Estimates from a network trained on simulations for possibly hypothetical materials (not calculations):

compound & symmetry & system & theory & result \\
\hline
CeMgTeO$_6$ & P$\bar{3}$1c, trigonal & - & ML-r2SCAN & DOS-weighted average phonon frequency ω$_{av}$ 369 cm^-1 \\
Y3GaIr2PtZn2 & Amm2 & - & ML-r2SCAN & reflectance R(λ$_{dip}$) 49.0 % \\
Sr$_2$Mg$_6$Au$_3$ & P$\bar{6}$2m, hexagonal & - & ML-r2SCAN & rms Fermi velocity ⟨v_F²⟩^(1/2) 6.33 ×10⁵ m/s \\
LaIrGa & I41md & - & ML-r2SCAN & lowest bulk plasmon energy 13.1 eV \\
Mg$_5$InGaCu$_2$Au$_{10}$ & Pmmn, orthorhombic & - & ML-r2SCAN & bandwidth of hyperbolic dispersion 0.000 eV \\
InNa2CuO2 & I4mm & (100) surface, from the bulk band edges & ML-HSE06 & CBM depth below vacuum 2.19 eV \\
In$_{0.875}$Ga$_{0.125}$As$_{0.625}$P$_{0.375}$/AlSb heterojunction, strained to In$_{0.045}$Ga$_{0.955}$As (001) & - & - & ML-HSE06 with spin–orbit coupling & estimated bandgap of AlSb 0.73 eV \\
RbRhTe$_2$ & P6$_3$/mmc, hexagonal & - & ML-r2SCAN+rVV10 shifted to the HSE06 gap & optical anisotropy Δn (589 nm) 1.35 \\